Values estimated by a neural network for known or invented materials (not calculations):

We ran ML-r2SCAN+rVV10 on amorphous Si57N31O12 at 2.454 g/cm³ (remark: a learned potential made the glass) and found that its energy of formation ΔEf is -0.93 eV per atom.
When BaBi2Ni2 (I4/mmm, tetragonal) is calculated with ML-DFT (r2SCAN), the modulus of rigidity (G) is 22.0 GPa.
We ran ML-DFT (r2SCAN) on ruthenium-cobalt-aluminum-boron metallic glass (58 at.% Ru, 18 at.% Co, 6 at.% Al and 18 at.% B) (remark: a learned potential made the glass; the modulus is about 15% above a fully relaxed glass's) and found that its tensile modulus is 176 GPa.
When HfV on amorphous Al2O3 with 4.5 O/nm² between them is calculated with ML-DFT (r2SCAN) (remark: a learned potential made the glass), the work of adhesion Wad for rigid separation is 2.88 J m-2.
When Rh3Ti2Zn2 (C2/m, monoclinic) is calculated with ML-DFT (r2SCAN), the bulk modulus is 171 GPa.
We ran ML-r2SCAN+rVV10 on C40H16Cl2N8O2 (C2, monoclinic) and found that its effective hole mass is 4.6 m_0.
We ran ML-DFT (r2SCAN) on a neutral Rh vacancy in ReRuRhSb (F-43m) (Rh-rich) and found that its formation energy E_f is -0.32 eV.
We ran ML-r2SCAN+rVV10 on Au/S site exchange in digold trisulfide (R-3m, rhombohedral) (charge: 0) and found that its formation energy of a close antisite pair is 1.71 eV.
When a-Al26.8Te7.9Si3O62.2 is calculated with ML-r2SCAN with HSE06's shift (remark: a learned potential made the glass; this method failed a lab check), the estimated Tauc-plot optical bandgap is 4.31 eV.
We ran an ML model of a learned potential on amorphous Si57Al43 oxynitride with 21% N and found that its mass per unit volume is 2.66 g/cc.
When the point defect Vac_Po in PoSe6Sn2 (P1, triclinic) is calculated with ML-r2SCAN+rVV10 with HSE06 band edges (remark: further charges may be stable), the (0/-) defect level above the top of the valence band is 0.77 eV.
When C-type Gd2O3(110) with a cubic ZnSe(110) overlayer is calculated with ML-r2SCAN+rVV10 with HSE06 band edges (remark: 4f levels left out), the valence-band edge of ZnSe above that of Gd2O3 is 1.94 eV.
When the HfO2–Cu3Ga interface is calculated with ML-DFT (r2SCAN) (remark: a learned potential made the glass), the work of adhesion Wad for rigid separation is 0.99 J m-2.
We ran ML-r2SCAN with HSE06 band edges on YPt3/β-Ga2O3(-201) (remark: this method failed a lab check) and found that its electron barrier height is 0.15 eV.
When the (101) surface of Cu2ZnSnS4 (I-42m) is calculated with ML-DFT (r2SCAN), the specific surface energy is 0.57 J m-2.
We ran ML-DFT (r2SCAN) on AlGaPdRh (P4mm, tetragonal) and found that its ΔEf is -0.83 eV per atom.
When cubic ErSb(100) on an orthorhombic Ir2Si(100) substrate is calculated with ML-r2SCAN+rVV10 (remark: this method failed a lab check), the work per unit area to separate the interface into two free surfaces is 3.03 J m-2.
When CdIn2Si4Ge2Se16 (Pc) (temperature: 300) is calculated with ML-r2SCAN+rVV10, the isotopically pure average lattice thermal conductivity at room temperature (r2SCAN, BTE) is 1.00 W/(m K).
We ran ML-r2SCAN with hybrid band edges on the GaSb/Al0.5Hf0.5O1.27N0.32 interface (remark: a learned potential made the glass; this method failed a lab check) and found that its conduction-band edge of Al0.5Hf0.5O1.27N0.32 above that of GaSb is 2.06 eV.
When Ta7Be3Zn14Ni (C2/m) is calculated with ML-DFT (r2SCAN), the ΔEf is -0.15 eV per atom.
When Ca3Lu4O9 (R32, rhombohedral) is calculated with ML-r2SCAN0, the high-frequency dielectric constant ε∞ is 3.32.
When amorphous lead-tellurium-selenium (28 at.% Pb, 51 at.% Te and 21 at.% Se) is calculated with ML-DFT (r2SCAN) (remark: a learned potential made the glass), the static relative permittivity is 34.9.
When Ac2Sc2Al9TcS (R3m) is calculated with ML-DFT (r2SCAN), the modulus of rigidity (G) is 62 GPa.
When Mg7Zn3 (P6_3mc, hexagonal) is calculated with ML-DFT (r2SCAN), the modulus of rigidity (G) is 22.0 GPa.
When Sr4OCl6 (P63mc) is calculated with ML-r2SCAN+rVV10 (remark: without LO-TO splitting), the highest phonon wavenumber at q = 0 (without LO–TO splitting) is 396 cm⁻¹.
We ran ML-DFT (r2SCAN) on the Al2O3–crystalline NbWC2 interface (remark: a learned potential made the glass; this method failed a lab check) and found that its eWF is 4.07 eV.
We ran ML-DFT (r2SCAN) on the (001) surface of TaIrBe (Pnma) and found that its specific surface energy is 2.66 J m-2.
When Hf9Po3Se2TeTi3 (P4mm, tetragonal) is calculated with ML-hybrid DFT (HSE06), the estimated energy gap is 0.00 eV.
We ran an ML model of the study of adsorption in HSE06 (starting from r2SCAN's structures) on the (102) surface plane of Se7TeZn8 (P-4m2, tetragonal) and found that its HSE06-calculated hydrogen adsorption energy ΔE_H is 1.72 eV.
When AgBaLaS3 (Cmcm, orthorhombic) is calculated with ML-r2SCAN and r2SCAN+rVV10, the high-frequency dielectric constant ε∞ is 5.75.
We ran an ML model of a dielectric-dependent hybrid with spin–orbit coupling on a PbSnO3/Sr0.5Ca0.5Hf0.5Sn0.5O3 heterostructure, (001) orientation, at the in-plane lattice constant of SrZr0.25Ti0.75O3 (remark: this method failed a lab check) and found that its valence-band edge of PbSnO3 above that of Sr0.5Ca0.5Hf0.5Sn0.5O3 is 1.20 eV.
When the point defect Zn_As in As2Ga2Sr (P2/m, monoclinic) is calculated with ML-hybrid DFT (HSE06) (remark: further charges may be stable), the (+/0) defect level above the top of the valence band is 0.07 eV.